The ML-estimated formation enthalpy of yttrium pentaphosphide is -0.25 eV/atom (room temperature).
The ML-estimated formation enthalpy of Ba2AlBi2H13 is -0.36 eV/atom (room temperature).
The ML-estimated formation enthalpy of CaH2WO5 is -2.19 eV/atom (room temperature).
The ML-estimated formation enthalpy of H2SO3 is -1.08 eV/atom (room temperature).
The ML-estimated formation enthalpy of SmHg is -0.64 eV/atom (room temperature).
The ML-estimated formation enthalpy of Rb2RuO2 is -1.24 eV/atom (room temperature).
The ML-estimated formation enthalpy of WSO6 is -1.68 eV/atom (room temperature).
The ML-estimated formation enthalpy of AgBr2 is -0.41 eV/atom (room temperature).
The ML-estimated formation enthalpy of Cu16SiGe2Te14 is -0.19 eV/atom (room temperature).
The ML-estimated formation enthalpy of K6Ni3Br8O20 is -0.73 eV/atom (room temperature).
The ML-estimated formation enthalpy of MnGeO2 is -1.74 eV/atom (room temperature).
The ML-estimated formation enthalpy of SrMg2H6 is -0.26 eV/atom (room temperature).